README: all listed values are machine-learned estimates of what the stated method would give and should not be cited as calculations or measurements. Some random noise has been added.

For the Te-on-Si substitution at the junction of PdSn3 (relaxed from COD 1536193) and SiGe(001) (remark: an idealized interface), ML-predicted r2SCAN gives the solute segregation energy (energy with the dopant at its preferred interface site less that with it in the semiconductor) as -1.7 eV.
Within ML-predicted r2SCAN, the best-site segregation energy (interface minus semiconductor interior) for an extra H atom between lattice sites in the interfacial region of W/Si(001) (remark: an idealized interface) comes to about -1.3 eV.
For the best-site segregation energy of Na on Si(001) with substitutional As at the interface (remark: an idealized interface), ML-predicted r2SCAN yields -2.0 eV.
In ML-predicted r2SCAN, the segregation energy (best interface site versus semiconductor bulk, negative values favour pile-up) associated with the N_i defect at the interface between VGe2 and Si(001) (remark: an idealized interface) is -2.20 eV.
ML-predicted r2SCAN puts the segregation energy (dopant energy at the best interface site minus that inside the semiconductor) for substitutional Be at the interface between amorphous In0.9P0.1O1.6 and Si(001) (remark: an idealized interface; a learned potential made the glass) at -2.43 eV.
For the In-on-Ge substitution at the boundary between Ge(110) and a film of ZrGe (remark: an idealized interface), we find the ML-predicted r2SCAN bulk-to-interface transfer energy (dopant energy at the best interface site minus that in the semiconductor) to be about -0.9 eV.
For a system consisting of Se on the Ge sublattice where YSi meets Ge(001) (remark: an idealized interface), the ML-predicted r2SCAN best-site segregation energy (interface minus semiconductor interior) is -3.28 eV.
Turning to a substitutional Sn atom at the Ge(111) face beneath a layer of Mo (remark: an idealized interface), the ML-predicted r2SCAN interface segregation energy (referenced to the dopant inside the semiconductor, negative if the best interface site attracts it) amounts to about -0.3 eV.
Here the interface segregation energy for the Zr5Si3/Ge(110) heterointerface hosting an interstitial S atom (remark: an idealized interface) is given by ML-predicted r2SCAN as -2.8 eV.
Next is a single S atom replacing Si at the interface that SiGe(001) forms with In (remark: an idealized interface), where ML-predicted r2SCAN puts the interface segregation energy (referenced to the dopant inside the semiconductor, negative if the best interface site attracts it) at -1.0 eV.
Turning to Sn on a host lattice site placed at the Zr-on-Si(111) interface (remark: an idealized interface), the ML-predicted r2SCAN segregation energy amounts to -0.4 eV.
[ML-predicted r2SCAN] The segregation energy (dopant energy at the best interface site minus that inside the semiconductor) for one W atom in an interstitial position sitting between the NbNi3 film and the Si(001) surface (remark: an idealized interface) is -2.53 eV.
For the solute segregation energy (energy with the dopant at its preferred interface site less that with it in the semiconductor) for As at a site normally held by Si at the interface that Si(110) forms with Ga (α-gallium) (remark: an idealized interface), the ML-predicted r2SCAN value is -1.09 eV.
Checked the ML-predicted r2SCAN minimum segregation energy (interface minus semiconductor interior, at the most favourable site) for one Zn atom in place of a host Si atom at the interface between ZrGe and Si(111) (remark: an idealized interface) and got -2.34 eV.
